Q: What does ML-r2SCAN meta-GGA give for TiNb3Sn2C2 in P3m1, No. 156?
A: The C44 is 110.3 GPa.

Task: estimate the ML-r2SCAN meta-GGA result for Y3TaS7 in P-1.
Answer: C44 36.9 GPa